| Formula | Symmetry | Case | Theory | Remark | Result |
|---|---|---|---|---|---|
| Li18CaMg2Hf6Zr6N24 | P-3m1 | - | ML-r2SCAN meta-GGA | - | formation energy -1.4 eV/atom |
| RbPb2Po(CO3)Cl | R3m, #160 | - | ML-HSEsol | - | formation energy -1.2 eV/atom |
| Ba2SnO4(001) (I4/mmm)/Pb2ZrTiO6(110) (I4mm) [perovskite (100)] heterojunction | - | - | ML-r2SCAN+rVV10 with HSE06 band edges | - | valence offset (film less substrate) -1.0 eV |
| amorphous Si67Al19Y14 oxynitride with 54% N | - | - | ML-r2SCAN+rVV10 | a learned potential made the glass | Young's modulus 162 GPa |
| strontium silver gold sulfide (Sr2AgAu5S8) | P1, #1 | - | ML-r2SCAN and r2SCAN+rVV10 | - | static dielectric constant 14 |
| Sn3Au6Rh intermetallic | P6_3/mmc, #194 | (10-10) surface plane | ML-DFT (PBEsol) | - | work function 4.7 eV |
| BFe2(210) surface | Fd-3m, #227 | - | ML-r2SCAN meta-GGA | - | work function 4.5 eV |
| Bi(0001) in contact with La-ended X1 oxyorthosilicate-structured La2SiO5(010) | - | - | ML-r2SCAN+rVV10 with HSE06 band edges | - | electron barrier 2.9 eV |
| amorphous Si0.277B0.354N0.369:H (35 at.% H, 2.616 g/cc) | - | - | ML-r2SCAN+rVV10 | a learned potential made the glass | formation energy -0.3 eV/atom |
| InAs(100) with a Zr2Ni overlayer | - | - | ML-r2SCAN with HSE06 band edges | this method failed a lab check | electron barrier -0.4 eV |
| PdCoO2(0001) (R-3m) contact on SrS(100) (Fm-3m) | - | - | ML-r2SCAN+rVV10 with HSE06 band edges | this method failed a lab check | electron barrier 0.6 eV |
| Ba2Ta2MoWO12 | P222 | - | ML-HSE06 hybrid DFT | - | estimated band gap 1.5 eV |
| TiP2TeSe5 | Cc, #9 | Cl incorporated on the Se sublattice, growth conditions giving the lowest defect formation energy | ML-r2SCAN with HSE06 band edges | further charges may be stable | formation energy with Fermi level in mid gap 0.8 eV |
| RuAsSe | P2_1/c, #14 | Ru_i migration, ion charge: 2, path: the easiest | ML-HSE06 on a learned potential's paths | - | migration barrier 1.3 eV |
| Ta3Co2CuRhO11 | Pc, #7 | - | ML-r2SCAN+U | - | shear modulus 68 GPa |
| rubidium bismuth fluoride (RbBiF4) | Pnma, #62 | - | ML-HSE06 hybrid DFT | - | estimated band gap 6.1 eV |
| Ba3As2O8(01-12) (R-3m) with a PbS(100) (Fm-3m) overlayer | - | - | ML-r2SCAN+rVV10 | this method failed a lab check | work of separation 0.5 J/m² |
| TlPbThNbO6(100) surface | Aem2, #39 | - | ML-r2SCAN meta-GGA | - | ionization potential 5.1 eV |
| In2CdS4 | Pnma | Cd on S's site, in the growth that favours it most | ML-r2SCAN with HSE06 band edges | further charges may be stable | formation energy with Fermi level in mid gap 0.7 eV |
| lanthanum nickel germanide (La3Ni3Ge) | C2/m, #12 | - | ML-r2SCAN meta-GGA | - | plasma frequency 2.3 eV |
| amorphous aluminum titanium oxide (Al0.8Ti0.2O1.6) | - | - | ML-r2SCAN+rVV10 | a learned potential made the glass | density 3.4 g/cm³ |
| MnSi | P21/c | - | ML-r2SCAN meta-GGA | - | plasma frequency 2.4 eV |
| 4H-SiC(000-1) with a PtBi overlayer | - | - | ML-r2SCAN meta-GGA | - | interface energy 0.8 J/m² |
| crystalline W3AlN4 in contact with HfSiO4, interfacial oxygen 4.5 nm⁻² | - | - | ML-r2SCAN meta-GGA | a learned potential made the glass; this method failed a lab check | effective work function 4.8 eV |
| Y3GeSe2(0001) surface | P-3m1, #164 | - | ML-RPBE | - | adsorption energy of S by RPBE -2.7 eV |
| cobalt platinum germanide (CoPtGe2) | P2_1/m, #11 | - | ML-r2SCAN meta-GGA | - | plasma frequency 3.5 eV |
| magnesium fluoride (MgF2) | Pbcn, #60 | Br incorporated on the F sublattice | ML-r2SCAN with HSE06 band edges | further charges may be stable | transition level above valence band (+1/0) 2.2 eV |
| BP | F-43m, #216 | Se incorporated on the P sublattice | ML-DD-RSH-CAM | further charges may be stable | transition level above valence band (+1/0) 1.9 eV |
| Ca0.5Pb0.5SnO3/AgTaO3 heterostructure, coherently strained to (001)-oriented Ca0.5Pb0.5Zr0.5Hf0.5O3 | - | - | an ML model of a dielectric-dependent hybrid+SOC | this method failed a lab check | hole barrier from the first layer into the second 0.1 eV |
| Ti0.8P0.2O2.1/Si3Ge stack | - | - | ML-r2SCAN with hybrid band edges | a learned potential made the glass; this method failed a lab check | electron barrier 0.6 eV |
| AgCuHgSnS4 | I-4 | S vacancy, in the growth that favours it most | ML-r2SCAN with HSE06 band edges | further charges may be stable | formation energy with Fermi level in mid gap 1.0 eV |
| thulium osmium boride (TmOsB4) | Pbam, #55 | - | ML-r2SCAN meta-GGA | - | formation energy -0.7 eV/atom |